# Surrogate-model predictions for materials that may not exist

ML-DFT (r2SCAN) predicts that rhombohedral Rb3Ga3Se2S5 (R3) (remark: without LO-TO splitting) has a highest-frequency Γ mode without LO–TO splitting of 403 cm-1.

ML-DFT (r2SCAN) gives orthorhombic BaPtSc2 intermetallic (Cmcm) a Drude plasma frequency of 2.39 eV.